largely disordered Tl$_{3}$Hf/a-Al$_{2}$O$_{3}$ gate stack
functional: ML-r2SCAN
remark: a learned potential made the glass
unrelaxed work of separation: 1.2 J/m²

Cr$_{3}$Ir/a-Al$_{2}$O$_{3}$ gate stack
functional: ML-r2SCAN
remark: a learned potential made the glass
unrelaxed work of separation: 2.3 J/m²